These calculated values have been blurred a little, so none is exact.

Density functional theory with approximate r²SCAN puts the barrier to long-range migration in three dimensions for zirconium diffusing interstitially in Te1 Zn1 (F-43m, zinc-blende, q = +2, unpaired electrons: 2) (remark: The search reached its limit of time before it had tried every likely hop, so a lower path is likelier than usual; If the spin changes on the way, to 0 unpaired electrons, the barrier in r2SCAN could be as low as 1.25 eV) at about 1.96 eV.
Evaluating the pairing energy for neutral pair from neutral constituents (positive if bound) for a defect pair of an interstitial hydrogen atom and the zirconium vacancy (Hᵢ–V_Zr) in Hf1 O4 Zr1 (Pc, ordered alloy structure) (remark: the host may rearrange around v_Zr–H_i(0); v_Zr(0) can rearrange into a lower defect; the host may rearrange around v_Zr(0); v_Zr can rearrange into a lower defect) with approximate HSE06 gives 5.10 eV.
Approximate r2SCAN+rVV10 with HSE06 band edges EF − Ev at the interface for Na₂S₅(011) contacted by NbPd₃(001) (remark: this method failed a lab check: a barrier's change between two metals on one substrate): about 1.2 eV.
The short answer is that the approximate r2SCAN+rVV10 with HSE06 band edges valence band discontinuity ΔEv (positive if higher in the film) for I41/amd HfSiO4(100) on I41/a NbO2(100) is -3.37 eV.
Going by approximate r²SCAN, the E(solute at interface) − E(solute in bulk GaAs) for Fe in place of Al or Ga at the interface of Al0.5Ga0.5As on GaAs(001) (1.56×10¹⁴ per cm²) should be 0.0 eV.
